Task: estimate the ML-r2SCAN+rVV10 result for the As$_8$CdMg (1$\bar{1}$1) surface [P$\bar{1}$].
Answer: work function Φ 4.9 eV

Q: What does ML-HSE06+SOC give for a GaAs/In$_{0.25}$Ga$_{0.75}$As$_{0.3125}$P$_{0.6875}$ heterostructure, coherently strained to (001)-oriented InP (remark: this method failed a lab check)?
A: The valence band offset ΔE$_v$ (positive if lower in In$_{0.25}$Ga$_{0.75}$As$_{0.3125}$P$_{0.6875}$) is 0.2 eV.

Task: estimate the ML-r2SCAN+rVV10 result for single-layer MoSi$_2$N$_4$/NbC (100).
Answer: unrelaxed W$_{sep}$ 0.5 J m⁻²

Task: estimate the ML-r²SCAN result for a neutral Mo vacancy defect in In$_5$Mo [P6$_3$22] (at the Mo-rich extreme).
Answer: E$_f$ 0.6 eV

Q: What does ML-r2SCAN+rVV10 give for the CsScSeTe (11$\bar{2}$0) surface [R3m]?
A: The surface energy is 0.4 J m⁻².

Task: estimate the ML-r²SCAN result for AlHfZn$_2$Zr [Amm2].
Answer: Drude plasma energy ħΩ_p 3.4 eV

Q: What does ML-r²SCAN give for the As$_6$Ba$_3$Cu$_5$Pd$_6$Zn$_3$ (116) surface [I$\bar{4}$m2]?
A: The surface energy is 0.9 J m⁻².

Q: What does ML-r2SCAN+rVV10 give for the C$_3$GeIn$_8$ (0001) surface [R$\bar{3}$m]?
A: The surface energy is 0.4 J m⁻².